# Output of a DFT surrogate for real and hypothetical materials (not calculations)

ML-r2SCAN+rVV10 with HSE06 band edges gives a missing Zn atom (v(Zn)) in BeCd2ZnSe4 (I-4, no. 82) (optimal growth conditions for forming the defect) (remark: further charges may be stable) a formation energy (EF = Eg/2) of 1.20 eV.
ML-r2SCAN with HSE06 band edges gives substitutional Cl on the O site (Cl(O)) in RbZn2(HPO4)(PO4) (P-1, no. 2) (optimal growth conditions for forming the defect) (remark: further charges may be stable) a formation energy (EF = Eg/2) of 2.05 eV.
ML-r2SCAN with HSE06 band edges predicts that O vacancy in SrCrO4 (Cmcm) (in the growth that favours it most) (remark: further charges may be stable) has a formation energy (EF = Eg/2) of 1.06 eV.
ML-r2SCAN with HSE06 band edges predicts that Tl vacancy in Tl4ScIn3S8 (Cc) (in the growth that favours it most) (remark: further charges may be stable) has a formation energy (EF = Eg/2) of 0.08 eV.
an ML model of the study of a defect (r2SCAN+rVV10, against HSE06's band edges) gives a H interstitial (H(i)) in W3TeS5 (Cmc2_1, no. 36) (remark: further charges may be stable) a ΔEf of the defect at midgap under optimal growth conditions for its formation of 1.83 eV.
ML-r2SCAN with HSE06 band edges predicts that Cl on O's site in Li3TaO4 (I-43m) (in the growth that favours it most) (remark: further charges may be stable) has a formation energy (EF = Eg/2) of 0.91 eV.
ML-r2SCAN with HSE06 band edges gives antisite S on the Y sublattice (S(Y)) in Y7MgAsS13 (R3, no. 146) (optimal growth conditions for forming the defect) (remark: further charges may be stable) a formation energy (EF = Eg/2) of 1.52 eV.
an ML model of the study of a defect (r2SCAN, against HSE06's band edges) gives substitutional Zn on the Al site (Zn(Al)) in ordered Ga0.75Al0.25P (I-42m, no. 121) (remark: further charges may be stable) a ΔEf of the defect at midgap under optimal growth conditions for its formation of -0.01 eV.
ML-r2SCAN with HSE06 band edges gives the H self-interstitial (H(i)) in YOH (P4/nmm, no. 129) (optimal growth conditions for forming the defect) (remark: further charges may be stable) a formation energy (EF = Eg/2) of 1.13 eV.
ML-r2SCAN+rVV10 with HSE06 band edges gives substitutional C on the As site (C(As)) in MgSnAsP (I2_12_12_1, no. 24) (optimal growth conditions for forming the defect) (remark: further charges may be stable) a formation energy (EF = Eg/2) of 2.79 eV.
ML-r2SCAN with HSE06 band edges gives antisite Br on the N sublattice (Br(N)) in LiBr·H2N (Cmcm, no. 63) (optimal growth conditions for forming the defect) (remark: further charges may be stable) a formation energy (EF = Eg/2) of 3.27 eV.
an ML model of the study of a defect (r2SCAN, against HSE06's band edges) gives a H interstitial (H(i)) in magnesium heptaboride (MgB7) (Imma, no. 74) (remark: further charges may be stable) a ΔEf of the defect at midgap under optimal growth conditions for its formation of 1.02 eV.
ML-r2SCAN with HSE06 band edges predicts that substitutional Li on the Ca site (Li(Ca)) in SrCa5O6 (C2/m, no. 12) (optimal growth conditions for forming the defect) (remark: further charges may be stable) has a formation energy (EF = Eg/2) of -0.10 eV.
ML-r2SCAN with HSE06 band edges gives substitutional Mg on the Pr site (Mg(Pr)) in Pr2Hf2O5S2 (I4/mmm, no. 139) (optimal growth conditions for forming the defect) (remark: further charges may be stable) a formation energy (EF = Eg/2) of 1.02 eV.
ML-r2SCAN with HSE06 band edges predicts that a H interstitial (H(i)) in barium fluoride (BaF2) (Pnma, no. 62) (optimal growth conditions for forming the defect) (remark: further charges may be stable) has a formation energy (EF = Eg/2) of 1.59 eV.
ML-r2SCAN+rVV10 with HSE06 band edges gives substitutional N on the Se site (N(Se)) in FrAgCu2Se2 (C2/m, no. 12) (optimal growth conditions for forming the defect) (remark: further charges may be stable) a formation energy (EF = Eg/2) of 3.44 eV.